# Learned estimates of DFT results for known or invented materials

ML-r2SCAN, quasi-harmonic to first order gives Ca2Y2Si2Ge3Au3 in Fmmm a r²SCAN orientation-averaged coefficient of linear thermal expansion at room temperature of 13.2 10⁻⁶/K. ML-DFT-r2SCAN predicts that KAl3Ge2O9 in P63/mmc has a hole effective mass mp* of 2.99 m_e. ML-r2SCAN+rVV10 gives a Pm-3m ScPd3(110)/P-3m1 HfTe2(0001) junction (remark: this method failed a lab check) a separation work of 1.40 J/m^2. ML-r2SCAN+rVV10 predicts that amorphous Si0.77K0.23O1.655 (remark: a learned potential made the glass) has a formation energy per atom of -2.89 eV per atom.